This document contains no calculations or measurements, only machine-learned estimates of what each named method would give. Some random noise has been added.

This section concerns an interstitial Zn atom at the interface of amorphous SiO1.22N0.52 on Si(001) (remark: an idealized interface; a learned potential made the glass), whose dopant segregation energy in surrogate r2SCAN is -1.29 eV.
The surrogate r2SCAN number for the interface segregation energy of the Zr5Ge3/Si(110) interface with a single In atom replacing Si (remark: an idealized interface) is -1.1 eV.
For a single Co interstitial at the boundary between Ge(110) and a film of AuCu (relaxed from COD 9004223) (remark: an idealized interface), surrogate r2SCAN gives the solute segregation energy (energy with the dopant at its preferred interface site less that with it in the semiconductor) as -0.70 eV.
Checked the surrogate r2SCAN dopant segregation energy for a single Cl interstitial at the Si(111) face beneath a layer of Er5Si3 (Mn5Si3 type) (remark: an idealized interface) and got -7.0 eV.
Surrogate r2SCAN puts the interface segregation energy (referenced to the dopant inside the semiconductor, negative if the best interface site attracts it) for a single Te atom replacing Ge at the interface of Ge(001) with an overlayer of amorphous La2O3 (remark: an idealized interface; a learned potential made the glass) at -1.41 eV.
With surrogate r2SCAN, the segregation energy (minimum dopant energy over interface sites minus its energy within the semiconductor) for the N-on-Si substitution at the interface of Pt3In on Si(001) (remark: an idealized interface) is about -2.63 eV.
[surrogate r2SCAN] The interfacial segregation energy (energy at the preferred interface site, taking the semiconductor interior as zero) for Co on Si(001) with Mg on the Si sublattice at the interface (remark: an idealized interface) is about -3.6 eV.
Here the segregation energy per dopant atom for interstitial Ta at the plane of contact between Ir and Si(111) (remark: an idealized interface) is given by surrogate r2SCAN as about -2.6 eV.
The energy of segregation (dopant at the optimal interface site minus dopant in the semiconductor) that surrogate r2SCAN assigns to the S_Ge substitutional defect at the junction of NiB and Ge(110) (remark: an idealized interface) is about -2.3 eV.
System: an interface between Ni3Ge and Si(001) containing As substituting for Si (remark: an idealized interface); functional: surrogate r2SCAN; segregation energy per dopant atom: -0.9 eV.
For reference, the surrogate r2SCAN interface segregation energy (referenced to the dopant inside the semiconductor, negative if the best interface site attracts it) for an interstitial N atom where Pt2Sn3 meets Si(001) (remark: an idealized interface) is -1.9 eV.
According to surrogate r2SCAN, the interface segregation energy (lowest-energy interface site minus semiconductor bulk site) for a single Ti interstitial at the boundary between Si(001) and a film of CuAl (relaxed from COD 9017528) (remark: an idealized interface) equals about -1.58 eV.
